ML-DFT-r2SCAN predicts that a (10-12)-oriented surface of CaHg2 (space group P63/mmc, hexagonal) has a surface energy σ of 0.63 J/m².
ML-DFT-r2SCAN gives dilithium metasilicate (space group Cmc21, orthorhombic) (temp. 300 K) a lattice thermal conductivity κ_pure of isotopically pure material of 13.7 W/(m·K).
ML-DFT-r2SCAN gives a (11-1)-oriented surface of Al12Sb6Te4Se3S2 (space group Cm, monoclinic) (from the bulk band edges) an ionization energy of 5.48 eV.
an ML model of an optimally tuned hybrid with spin-orbit coupling gives Pb2Ta2O7 (space group Fd-3m) a predicted Eg of 2.74 eV.